Machine-learning estimates (not first-principles results)

ML-r²SCAN+rVV10 gives the In(101)–ML α-In2Se3 (octahedral In down) interface an unrelaxed separation energy per unit area of 0.5 J m⁻².

ML-r²SCAN predicts that BaBiRuS6 (P312) (at 300 K) has a lattice thermal conductivity κ_l in the absence of isotopic disorder of 2.0 W/m·K.

ML-r²SCAN predicts that Tl12Ge4Bi2O17 (P-3, #147) has a m_h* of 1.7 m₀.

ML-r²SCAN gives Al solute in Ru at 900 K a free energy change per solute atom on segregation from the bulk to grain boundaries of -0.4 eV.

ML-r²SCAN+D3 gives amorphous Si37S34Te25Ga4 (remark: a learned potential made the glass) a form. energy of -0.3 eV per atom.

ML-r²SCAN predicts that amorphous Co45Bi29Zr26 oxide (remark: a learned potential made the glass) has a dielectric constant κ (static) of 21.

ML-r²SCAN with hybrid band edges predicts that an amorphous Zr0.8Ta0.2O2.1/ML MoS2 stack (remark: a learned potential made the glass; this method failed a lab check) has a conduction band offset (Zr0.8Ta0.2O2.1 relative to MoS2) of 1.7 eV.

ML-r²SCAN+rVV10 with HSE06 band edges predicts that a film of Fe(110) on MgGa2O4(001) (spinel type) has a Schottky barrier Φ_n of 1.4 eV.

ML-r²SCAN+rVV10 predicts that a neutral S vacancy in Mg2HgS3 (Cc) (S-rich) has an E_form of 2.5 eV.

ML-r²SCAN+rVV10 predicts that Na3AcBi2S6 (C2/m) has a predicted energy band gap of 2.6 eV.

ML-r²SCAN gives a neutral V_O center in BaCs2SiO4 (Cmce, #64) (O-rich) an E_form of 5.9 eV.

ML-r²SCAN+rVV10 gives amorphous CaO-WO3 (molar ratio 55:45) (remark: a learned potential made the glass) an energy of formation from the elements of -2.8 eV per atom.

ML-r²SCAN+rVV10 gives GaCo4La4 (C2/m, #12) a shear modulus of elasticity of 15 GPa.

ML-r²SCAN predicts that IrRhMn2Ti2Si2 (P-4m2, #115) has a m_h* of 0.5 m₀.

ML-r²SCAN predicts that Fe3Nb6Hf4Ho2Si13 (Cmmm, #65) (remark: 4f levels left out) has a predicted energy band gap of 0.0 eV.

ML-HSE gives the (0001) HoHSe surface (P-6m2, #187) (from the bulk band edges) (remark: 4f levels left out) a valence band maximum below the vacuum level of 6.4 eV.

an ML model of a dielectric-dependent hybrid with spin–orbit coupling gives β-Al1.5In0.25Ga0.25O3/β-AlxIn1−xGaO3 (x = 0.75), strained to β-Ga2O3 (001) (remark: this method failed a lab check) a band offset VBM(β-Al1.5In0.25Ga0.25O3) − VBM(β-Al0.75In0.25GaO3) of -0.3 eV.

ML-r²SCAN+rVV10 gives Cu7Y16LiTe8 (P6/mmm, #191) a predicted energy band gap of 0.0 eV.

ML-r²SCAN+rVV10 predicts that ordered HgSe0.25S0.75 (C2, #5) has a bulk modulus B_0 of 27 GPa.

ML-r²SCAN+rVV10 with HSE06 band edges gives P63mc CdS(10-10) on Fd-3m Ge(110) a band offset VBM(CdS) − VBM(Ge) of -1.9 eV.

ML-r²SCAN+rVV10 gives cubic CaTe(100) on a cubic CdSe(100) substrate (remark: this method failed a lab check) a work of separation (WoS) of 0.7 J m⁻².

ML-r²SCAN gives Ca3Mn on amorphous Al2O3 (remark: a learned potential made the glass) an unrelaxed interfacial separation energy per unit area of 2.8 J m⁻².

ML-r²SCAN predicts that Ga2NiCa (Cmcm, #63) has a bulk modulus B_0 of 69 GPa.

ML-r²SCAN gives HoIr3B2 (P6/mmm) a plasma frequency ω_p of 4.4 eV.